* La2CuPt3Ge4 (P-4m2): ML-r2SCAN bulk modulus K 130 GPa